Neural-network predictions for known or invented materials (not first-principles results):

[ML-HSE06] MgCdSb4 (space group C2221): electronic permittivity = 15
[ML-r2SCAN] Ag₃SeF (10-11) (space group R3, #146): surface energy = 0.3 J/m2
[ML-r2SCAN] Y₂Rh₃Ge₅ (space group Cmc2₁, #36): resistivity at 300 K = 66 μΩ cm
[ML-HSE06+SOC] ZnTe₀.₀₆₂₅Se₀.₉₃₇₅–Al₀.₈₁₂₅In₀.₁₈₇₅P heterointerface (substrate: GaAs(110)) (remark: this method failed a lab check): electron barrier from the first layer into the second = 0.0 eV
[ML-r2SCAN+U] Cr₃WO₇ (space group P1, #1): shear modulus = 106 GPa
[ML-r2SCAN] ZrTi₂Rh (space group Immm, #71): shear modulus = 63 GPa
[ML-r2SCAN+rVV10] Zr₂Ga₃ (space group R-3, #148), Ga–Zr antisite pair, charge: 0: energy to exchange two nearby atoms = 3.0 eV
[ML-r2SCAN+U] Ni₃ZrO₅ (space group R3, #146): shear modulus = 80 GPa
[ML-r2SCAN] RbLiO (space group Pnma, #62): hole mass = 7 m_e
[ML-r2SCAN] YNi5Si3 (space group Pnma): estimated band gap = 0.0 eV
[ML-DD-RSH-CAM with spin-orbit coupling] Y₅AlSi₂O₁₃ (space group Pm, #6): estimated band gap = 7.8 eV
[an ML model of a dielectric-dependent hybrid+SOC] β-Ga₂O₃–β-AlGaO₃ heterointerface (substrate: β-Al₁.₂₅In₀.₅Ga₀.₂₅O₃(001)) (remark: this method failed a lab check): electron barrier from the first layer into the second = 0.9 eV
[ML-r2SCAN with HSE06's shift] P₁₀Ge₉Se₇₈S₃ glass (remark: a learned potential made the glass; this method failed a lab check): estimated Tauc gap = 1.6 eV
[ML-r2SCAN] Ti₃Pt₅ (space group Pbam, #55), Pt–Ti antisite pair, charge: 0: energy to exchange two nearby atoms = 1.4 eV
[ML-r2SCANh] La2SiO5 (space group Pnma): electronic permittivity = 3.6
[ML-r2SCAN with HSE06's shift] 59.8SnO₂–31.5ZrO₂–8.7In₂O₃ glass (mol%) (remark: a learned potential made the glass; this method failed a lab check): estimated Tauc gap = 3.2 eV